Calculated results with some random noise added

{"compound": "HfZrO4", "system": "In interstitial with charge +3, ordered ferroelectric", "method": "approximate r2SCAN", "remark": "r2SCAN's barrier changed by +0.40 eV from the smaller supercell to the larger, so it may not be converged in the cell's size", "kinetic barrier to long-range diffusion (along [1 0 0]) [eV]": 2.64}
{"compound": "α-quartz SiO2", "system": "Mg on Si's site next to interstitial K", "method": "approximate HSE06", "remark": "the host may rearrange around Mg_Si–K_i(-3); Mg_Si–K_i(-3) may not be converged; at or just beyond a band edge in HSE06", "E_C − ε(-1/-3) [eV]": -0.28}
{"compound": "Al2O3", "space_group": "R-3c", "system": "W migration by the interstitial mechanism, corundum, charge +2, unpaired electrons: 2", "method": "approximate HSE06", "remark": "1 of the search's elastic bands or relaxations gave no result, which could hide a lower path", "energy barrier for diffusion (excluding formation) (along [0 0 1]) [eV]": 3.75}
{"compound": "polar orthorhombic HfO2", "system": "La_Hf-H_i pair", "method": "approximate HSE06", "remark": "the host may rearrange around La_Hf–H_i(+2); the host may rearrange around La_Hf(+1)", "binding energy (positive if they attract) (La_Hf(+1) + H_i(+1) → La_Hf–H_i(+2)) [eV]": -0.37}
{"compound": "ZrO2", "space_group": "P21/c", "system": "Si interstitial [+4], monoclinic", "method": "approximate HSE06", "rate-limiting migration barrier (within the (1 0 0) plane) [eV]": 2.23}
{"compound": "rutile SnO2", "system": "V_O defect immediately neighbouring Ga occupying one Sn site", "method": "approximate HSE06", "binding energy (positive if they attract) (Ga_Sn(0) + v_O(+2) → Ga_Sn–v_O(+2)) [eV]": 0.76}
{"compound": "wurtzite BeO", "system": "Zr(i) carrying total charge +2", "method": "approximate r2SCAN", "remark": "If the spin changes on the way, to 2 unpaired electrons, the barrier in r2SCAN could be as low as 1.98 eV", "long-range migration barrier (within the (0 0 1) plane) [eV]": 2.04}
{"compound": "wurtzite GaN", "system": "C_Ga-Si_Ga complex", "method": "approximate HSE06", "remark": "at or just beyond a band edge in HSE06", "ε(+1/0) measured down from the conduction band edge [eV]": -0.29}
{"compound": "silicon", "system": "B_Si-Si_i complex", "method": "approximate HSE06", "binding energy, neutral complex from neutral partners [eV]": 1.62}
{"compound": "A-type La2O3", "system": "Ge substituting for La immediately neighbouring one Ge atom in place of a host La atom", "method": "approximate HSE06", "remark": "the host may rearrange around Ge_La–Ge_La(+3)", "association energy for Ge_La(+1) + Ge_La(+1) + h⁺ → Ge_La–Ge_La(+3) [eV]": 0.23}
{"compound": "β-Ga2O3", "system": "substitutional N on the O site as a nearest neighbour of the Al_Ga substitutional defect", "method": "approximate HSE06", "transition level for 0/-1 relative to the VBM [eV]": 2.67}
{"compound": "4H-SiC", "space_group": "P63mc", "system": "single Ga atom replacing Si next to a single O interstitial", "method": "approximate HSE06", "transition level above valence band (0/-1) [eV]": 1.48}
{"compound": "rock-salt MgO", "system": "Na replacing a Mg atom paired with the O vacancy", "method": "approximate HSE06", "position of the +1/0 level above the VBM [eV]": 2.99}
{"compound": "diamond (C)", "system": "B substituting for C next to Si on the C site", "method": "approximate HSE06", "fixed-charge binding energy for B_C(-1) + Si_C(0) + 2 h⁺ → B_C–Si_C(+1) [eV]": 0.73}
{"compound": "crystalline InGaZnO4, with Ga and Zn ordered in rows", "system": "F occupying one O site and one Sn atom in place of a host In atom on neighbouring sites", "method": "approximate HSE06", "binding energy (positive if they attract) (between neutral defects) [eV]": -0.32}
{"compound": "zinc-blende SiGe", "system": "H_i interstitial next to an O interstitial, an ordered alloy", "method": "approximate HSE06", "neutral-state association energy [eV]": 0.69}